Estimates, from a fitted model

For each compound: ML-estimated point of fusion [kelvins]; ML-estimated Debye temperature θ_D [K]
Li2Al3Te3Cl5 | 710 180
CsTbBr₄ | 1000 120
K₃SmBr₆ | 940 140
RbTaN₂ | 1600 250
PdB₂ | 1600 490
ZrAu | 1900 270
TePd₂OF₆ | 710 210
Rb₆Tb₂DyCl₁₅ | 1000 170
SSb | 870 200
RbNaBr₂ | 900 170
Ag₂Sb | 860 190
Sn₀.₀₁Sb₀.₁₅Bi₀.₉₉ | 560 130
C₆Br₆ | 570 170
LuPdF₅ | 1200 280
Yb₂₆Pd₈In₉ | 1100 160
KBi(TaSe₃)₂ | 1200 150
Sr₄Co₄Si₅ | 1400 300
DyBa | 1200 130
ScS0.994O0.006 | 2400 460
O9Al4 | 1700 910
ScPPbS4 | 1200 240
RbGaH₄ | 470 200
Cs₃TbI₆ | 990 98
CrOF₄ | 330 230